Output of a DFT surrogate for real and hypothetical materials

When Te-Se-As glass (31 at.% Se and 8 at.% As, balance Te) is calculated with ML-r2SCAN+rVV10 (remark: a learned potential made the glass), the Young's modulus E is 17.5 GPa.
We ran ML-r2SCAN+rVV10 on Ac2NSBr in C2/m and found that its B0 is 48.9 GPa.
We ran ML-r2SCAN on Y5Ag4Zn in P4/mmm and found that its predicted bandgap is 0.00 eV.
When elemental rubidium(111) in Fm-3m is calculated with an ML model of the study of adsorption in HSE06 (starting from r2SCAN+rVV10's structures), the HSE06 ΔE_ads(S) is -1.30 eV.